Approximate values: calculated results with some random noise added.

In the case of 1L-PtSe2/1L-ZnPS3 (remark: this method failed a lab check: barrier for holes), the hole barrier from the lower sheet into the upper from approximate r2SCAN+rVV10 with HSE06 band edges is about -1.5 eV.
For a system consisting of Zr migration by the interstitial mechanism in CaF2 (Fm-3m, fluorite-type, charge +2, unpaired electrons: 2) (remark: r2SCAN's barrier changed by -0.58 eV from the smaller supercell to the larger, so it may not be converged in the cell's size; The lowest form's or the saddle's largest moves, in the smaller cell and then in HSE06, add up to over 0.8 Å, so HSE06's value is less sure), the approximate DFT-r2SCAN migration barrier (in all three dimensions) is about 3.6 eV.
[approximate r2SCAN+rVV10 with HSE06 band edges] The electron barrier for C2/m CoGe(001) on Cmc21 Rb2Se3(010) (remark: this method failed a lab check: a barrier's change between two metals on one substrate) is about 0.22 eV.
Result for Ni migration by the vacancy mechanism in Ta (Im-3m, bcc, on Ta's site, paired with a vacancy of Ta), approximate DFT-r2SCAN level, solute-vacancy binding energy (positive if they attract): 0.40 eV.
With the approximate DFT-HSE06 functional, the transition level below conduction band (0/-1) for a hafnium atom occupying an aluminum lattice site paired with a fluorine atom occupying an oxygen lattice site (Hf_Al–F_O) in sapphire (Al2O3) works out to 1.48 eV.
Approximate HSE06+SOC puts the shift of the electron barrier for C substituting for Si in atomic layer 1 of the interface between amorphous Y0.33Si0.67 and Si (site 3, coordinated by 2 Y and 3 Si, sample 2) at -0.2 eV.
The approximate r2SCAN+rVV10 with HSE06 band edges functional places the electron barrier from the lower sheet into the upper for MoS2 on MoO3 (remark: unreliable, as it has next to no gap) at 1.75 eV.
The approximate r2SCAN+rVV10 functional places the work of separation for half-Heusler LiAlSi (110) covered by full-Heusler Co2MnAl (110) (remark: this method failed a lab check: work of separation) at 2.48 J/m².
Approximate r2SCAN (VASP, relaxed) | boron replacing silicon at site 2 (surrounded by 2 Ge and 2 Si) in atomic layer 4 of sample 13 of an amorphous Ti0.50(Si,Ge)0.50 contact on Si0.5Ge0.5 | segregation energy from the bulk | -0.36 eV
